compound & symmetry & case & theory & remark & result \\
\hline
Ag2Ga2TeSe3 & C2 & Sn on Ga's site, in the growth that favours it most & ML-r²SCAN+rVV10 with HSE06 band edges & further charges may be stable & E_form (E_F at midgap) 0.52 eV \\
FeAg2SiS4 & Pmn21, No. 31 & strontium atom occupying a silver lattice site (Sr(Ag)), in the growth limit that most favours this defect & ML-r²SCAN+rVV10 with HSE06 band edges & further charges may be stable & E_form (E_F at midgap) 1.86 eV \\
ZnGeO3 & R-3, No. 148 & interstitial hydrogen atom (H(i)) & an ML model of the study of a defect (r²SCAN, against HSE06's band edges, with one trapped carrier's self-interaction removed) & further charges may be stable & formation energy of the defect with the Fermi level at mid-gap, under growth conditions that favour it 0.24 eV \\
MoTmO4F & C2/m, No. 12 & antimony atom occupying an oxygen lattice site (Sb(O)), in the growth limit that most favours this defect & ML-r²SCAN with HSE06 band edges & further charges may be stable & E_form (E_F at midgap) 3.17 eV \\
ordered Cd0.5Zn0.5SiP2 & I-4, No. 82 & interstitial hydrogen atom (H(i)) & an ML model of the study of a defect (r²SCAN, against HSE06's band edges) & further charges may be stable & formation energy of the defect with the Fermi level at mid-gap, under growth conditions that favour it 1.55 eV \\
MnCaSiS4 & Ama2, No. 40 & vacant sulfur site (Va(S)), in the growth limit that most favours this defect & ML-r²SCAN with HSE06 band edges & further charges may be stable & E_form (E_F at midgap) 1.87 eV \\
BaSr3Ti4O12 & I4mm & Nb on Ti's site & an ML model of the study of a defect (r²SCAN, against HSE06's band edges) & further charges may be stable & formation energy of the defect with the Fermi level at mid-gap, under growth conditions that favour it -0.83 eV \\
AgCu4I5 & I-4 & interstitial H & an ML model of the study of a defect (r²SCAN, against HSE06's band edges) & further charges may be stable & formation energy of the defect with the Fermi level at mid-gap, under growth conditions that favour it 1.38 eV \\
La2SrO4 & Fd-3m, No. 227 & zirconium atom occupying a lanthanum lattice site (Zr(La)), in the growth limit that most favours this defect & ML-r²SCAN with HSE06 band edges & further charges may be stable & E_form (E_F at midgap) -0.93 eV \\
ordered MoSe0.5S1.5 & P3m1, No. 156 & cobalt atom occupying a molybdenum lattice site (Co(Mo)), in the growth limit that most favours this defect & ML-r²SCAN+rVV10 with HSE06 band edges & further charges may be stable & E_form (E_F at midgap) 2.52 eV \\
AuK3O2 & P42/mnm, No. 136 & zirconium atom occupying a gold lattice site (Zr(Au)), in the growth limit that most favours this defect & ML-r²SCAN with HSE06 band edges & further charges may be stable & E_form (E_F at midgap) 5.27 eV \\
SrTeO4 & Pbcn, No. 60 & fluorine atom occupying an oxygen lattice site (F(O)), in the growth limit that most favours this defect & ML-r²SCAN with HSE06 band edges & further charges may be stable & E_form (E_F at midgap) 0.53 eV \\
GeSi6C7 & R3, No. 146 & cadmium atom occupying a carbon lattice site (Cd(C)) & an ML model of the study of a defect (r²SCAN, against HSE06's band edges) & further charges may be stable & formation energy of the defect with the Fermi level at mid-gap, under growth conditions that favour it 7.18 eV \\
V2FeMnO6 & P1, No. 1 & vacant vanadium site (Va(V)), in the growth limit that most favours this defect & ML-r²SCAN with HSE06 band edges & further charges may be stable & E_form (E_F at midgap) 1.19 eV \\
Ga2SiS & I-42d, No. 122 & germanium atom occupying a gallium lattice site (Ge(Ga)) & an ML model of the study of a defect (r²SCAN, against HSE06's band edges) & further charges may be stable & formation energy of the defect with the Fermi level at mid-gap, under growth conditions that favour it 1.05 eV \\
Ti3Cd2O8 & P21/c, No. 14 & interstitial hydrogen atom (H(i)), in the growth limit that most favours this defect & ML-r²SCAN with HSE06 band edges & further charges may be stable & E_form (E_F at midgap) -0.24 eV \\